## TiC(100)/single-layer Bi2Se3 contact
ML-r2SCAN+rVV10 with HSE06 band edges results
remark: this method failed a lab check
Schottky barrier Φ_n: -0.68 eV

## La2Zr2MnZnGa6 (P-4)
ML-r2SCAN+rVV10 results
bulk modulus: 87 GPa

## Hg5Sn2Se3Br8 (P-1), H at an interstitial site
an ML model of the study of a defect (r2SCAN+rVV10, against HSE06's band edges) results
remark: further charges may be stable
defect formation energy at mid-gap under the most favorable growth conditions: 1.26 eV

## HoTl(110) (Pm-3m)/Zr3GeO8(101) (I-42m) stack
ML-r2SCAN+rVV10 with HSE06 band edges results
remark: this method failed a lab check; 4f levels left out
Schottky barrier Φ_n: 0.92 eV